ML estimates:

K3O6OsSr2 [C2/m] was studied in ML-r²SCAN, where its mean lattice thermal conductivity with one isotope of each element at 300 K by the Boltzmann equation in r2SCAN equals 3.7 W/(m K).
Within ML-r²SCAN, Bi2O6W [P-1] (at 300 K) is found to have an isotopically pure lattice thermal conductivity of 1.93 W/(m K).
Within ML-r²SCAN, Al4SnS8 [F-43m] (at 300 K) is found to have an isotopically pure lattice thermal conductivity of 6.2 W/(m K).
Within ML-r2SCAN+rVV10, AlLiSe2 [I-42d] is found to have a mean lattice thermal conductivity with one isotope of each element at 300 K by the Boltzmann equation in r2SCAN of 12.6 W/(m K).
pyrite-type S2Zn was studied in ML-r2SCAN+rVV10, where its mean lattice thermal conductivity with one isotope of each element at 300 K by the Boltzmann equation in r2SCAN equals 3.12 W/(m K).
Within ML-r2SCAN+rVV10, Cs2PtSe3 [C2/m] is found to have a mean lattice thermal conductivity with one isotope of each element at 300 K by the Boltzmann equation in r2SCAN of 0.88 W/(m K).
Within ML-r²SCAN, GdO4Zr [P4_32_12] (at 300 K) is found to have an isotopically pure lattice thermal conductivity of 5.0 W/(m K).
P4Rb8Sb2SrTe22 [C2/c] was studied in ML-r2SCAN+rVV10, where its mean lattice thermal conductivity with one isotope of each element at 300 K by the Boltzmann equation in r2SCAN equals 0.252 W/(m K).
BeN2Si [I-42d] (temperature: 300) was studied in ML-r²SCAN, where its mean lattice thermal conductivity with one isotope of each element at 300 K by the Boltzmann equation in r2SCAN equals 188 W/(m K).
Within ML-r2SCAN+rVV10, K3AlSb2 [Ibam] (at 300 K) is found to have an isotopically pure lattice thermal conductivity of 0.98 W/(m K).
Ag2CdSe4Sn [P-1] was studied in ML-r2SCAN+rVV10, where its mean lattice thermal conductivity with one isotope of each element at 300 K by the Boltzmann equation in r2SCAN equals 0.39 W/(m K).
Zr2SnO6 [C2/c] was studied in ML-r²SCAN, where its mean lattice thermal conductivity with one isotope of each element at 300 K by the Boltzmann equation in r2SCAN equals 5.6 W/(m K).
B6O18Pb7Pt [R-3] (at 300 K) was studied in ML-r²SCAN, where its isotopically pure lattice thermal conductivity equals 0.97 W/(m K).
HfIrSb [F-43m] (at 300 K) was studied in ML-r2SCAN+rVV10, where its isotopically pure lattice thermal conductivity equals 21.2 W/(m K).
Na2ZnSn5 [Cc] (temperature: 300) was studied in ML-r²SCAN, where its mean lattice thermal conductivity with one isotope of each element at 300 K by the Boltzmann equation in r2SCAN equals 0.60 W/(m K).
SrMg3(CO3)4 [R-3m] (at 300 K) was studied in ML-r²SCAN, where its isotopically pure lattice thermal conductivity equals 2.58 W/(m K).
B3InS9Sr3 [R-3] (at 300 K) was studied in ML-r²SCAN, where its isotopically pure lattice thermal conductivity equals 0.83 W/(m K).
Ag2AlO4Sc [P-3m1] (at 300 K) was studied in ML-r²SCAN, where its isotopically pure lattice thermal conductivity equals 20.1 W/(m K).
Co2CsGeNdTe3 [P6_3mc] (at 300 K) was studied in ML-r2SCAN+rVV10, where its isotopically pure lattice thermal conductivity equals 1.16 W/(m K).
C6H9NO6 [Cc] (temperature: 300) was studied in ML-r²SCAN, where its mean lattice thermal conductivity with one isotope of each element at 300 K by the Boltzmann equation in r2SCAN equals 1.38 W/(m K).
Within ML-r²SCAN, O3SnZn [R-3] (at 300 K) is found to have an isotopically pure lattice thermal conductivity of 7.0 W/(m K).
Mg3Mn3N10W2 [P6_3/mmc] was studied in ML-r²SCAN, where its mean lattice thermal conductivity with one isotope of each element at 300 K by the Boltzmann equation in r2SCAN equals 40 W/(m K).
Within ML-r²SCAN, F6InNaRb2 [P6_3/m] (at 300 K) is found to have an isotopically pure lattice thermal conductivity of 0.90 W/(m K).
SrLaCrRuO6 [P21] (at 300 K) was studied in ML-r²SCAN, where its isotopically pure lattice thermal conductivity equals 4.5 W/(m K).